These calculated values have been blurred a little, so none is exact.

Our approximate DFT (r2SCAN) estimate of the shift of the band offsets (AlAs less GaAs) for a substitutional In impurity (Al or Ga site) at the AlAs/GaAs(001) interface (impurity sheet density 0.78×10¹⁴ cm⁻²) is about 0.00 eV.
If approximate DFT (r2SCAN) is used for a substitutional Fe impurity (Al or Ga site) at the AlAs/GaAs(001) interface (impurity sheet density 1.56×10¹⁴ cm⁻²), the resulting shift of the band offsets (AlAs less GaAs) is 0.0 eV.
The approximate DFT (r2SCAN) shift of the band offsets (In0.5Al0.5As less InP) for Sc in place of Al or In at the interface of In0.5Al0.5As on InP(001) (0.72×10¹⁴ per cm²) is -0.02 eV.
Question: For a substitutional B impurity (Al or Ga site) at the AlN/GaN(0001) interface (impurity sheet density 0.71×10¹⁴ cm⁻²), what is the shift of the band offsets (AlN less GaN) in approximate DFT (r2SCAN)? Answer: about 0.0 eV.
